Estimates for ideal, clean interfaces

Crystal; Functional; Remark; Result
Ru₄Si₃(010) on top of BiO₂(100); ML-r2SCAN+rVV10; this method failed a lab check: work of separation; work of separation per unit area 1.25 J/m²
SrHg(100) on top of TbAs(100); ML-r2SCAN+rVV10; -; work of separation per unit area 1.54 J/m²
I4/mcm Mo5Si3(110) on Pm-3m SrMg(110); ML-r2SCAN+rVV10; -; work of separation per unit area 2.16 J/m²
P63/mmc Pt2B(0001) on Fm-3m Xe(110); ML-r2SCAN+rVV10; this method failed a lab check: work of separation; work of separation per unit area 0.34 J/m²
Im-3m Ir3Ge7(100) on I4/mmm BaO2(001); ML-r2SCAN+rVV10; this method failed a lab check: work of separation; work of separation per unit area 1.25 J/m²
PdHg(110) on top of NdGa₂(101̄2); ML-r2SCAN+rVV10; -; work of separation per unit area 2.15 J/m²
Ca(110) on top of Mg(101̄1); ML-r2SCAN+rVV10; -; work of separation per unit area 1.12 J/m²
VH₂(110) on top of CrN(100); ML-r2SCAN+rVV10; this method failed a lab check: work of separation; work of separation per unit area 2.64 J/m²
P63/mmc Hf(10-11) on C2/m NbAs2(001); ML-r2SCAN+rVV10; -; work of separation per unit area 3.94 J/m²
Cr(110) on top of OsAs₂(010); ML-r2SCAN+rVV10; this method failed a lab check: work of separation; work of separation per unit area 3.58 J/m²
LiTl(110) on top of RhSi(110); ML-r2SCAN+rVV10; -; work of separation per unit area 1.79 J/m²
P63/mmc Mg(0001) on R-3c Al2O3(0001); ML-r2SCAN+rVV10; this method failed a lab check: work of separation; work of separation per unit area 1.22 J/m²
Pm-3m ScAl3(100) on Fd-3m LaPt2(111); ML-r2SCAN+rVV10; -; work of separation per unit area 2.93 J/m²
SrBiO₃(011) on top of CaO₂H₂(0001); ML-r2SCAN+rVV10; -; work of separation per unit area 0.74 J/m²
Nb₅Se₄(100) on top of Ta₃Al₂C(100); ML-r2SCAN+rVV10; -; work of separation per unit area 1.83 J/m²
InGaO₃(0001) on top of rhombohedral MoS₂(0001); ML-r2SCAN+rVV10; -; work of separation per unit area 0.31 J/m²
R-3m KLuS2(10-11) on P-3m1 Sm2O2S(01-11); ML-r2SCAN+rVV10; -; work of separation per unit area 0.75 J/m²
Pnma NiGe(101) on Fm-3m Ni(111); ML-r2SCAN+rVV10; -; work of separation per unit area 3.77 J/m²
CuAu₃(110) on top of SrCN₂(011̄2); ML-r2SCAN+rVV10; this method failed a lab check: work of separation; work of separation per unit area 1.18 J/m²
P63/mcm Ti5Si3(10-10) on Fd-3m YNi2(100); ML-r2SCAN+rVV10; -; work of separation per unit area 3.75 J/m²
Yb(111) on top of BaTiSi₃O₉(0001); ML-r2SCAN+rVV10; this method failed a lab check: work of separation; work of separation per unit area 1.62 J/m²
P63/m Nb3S4(10-10) on R-3m CuInO2(11-20); ML-r2SCAN+rVV10; this method failed a lab check: work of separation; work of separation per unit area 1.59 J/m²
Cu₂ZnSnS₄(001) on top of CaTiO₃(010); ML-r2SCAN+rVV10; -; work of separation per unit area 1.19 J/m²
NbRu(111) on top of Ga₄GeO₈(201̄); ML-r2SCAN+rVV10; this method failed a lab check: work of separation; work of separation per unit area 1.52 J/m²
Pm-3m Ti3AlC(100) on Pnma Ca2Ge(100); ML-r2SCAN+rVV10; this method failed a lab check: work of separation; work of separation per unit area 1.52 J/m²
LaSb(100) on top of IrSi(101); ML-r2SCAN+rVV10; -; work of separation per unit area 1.71 J/m²
cubic CdS(111)B on top of cubic CdSe(111)A; ML-r2SCAN+rVV10; -; work of separation per unit area 1.67 J/m²
TiN(001)/V-ended SrVO₃(001); ML-r2SCAN+rVV10; this method has passed no lab check, and failed one on pairs that react; interface separation energy 1.63 J/m²
CdBr₂(0001) on top of AgInS₂(101); ML-r2SCAN+rVV10; -; work of separation per unit area 0.2 J/m²
ScPt₃(111) on top of TiGe₂(010); ML-r2SCAN+rVV10; -; work of separation per unit area 3.3 J/m²
Ac₂O₃(0001) on top of tetragonal BaTiO₃(100); ML-r2SCAN+rVV10; -; work of separation per unit area 1.69 J/m²
Nb₃Au(111) on top of YOF(0001); ML-r2SCAN+rVV10; this method failed a lab check: work of separation; work of separation per unit area 1.03 J/m²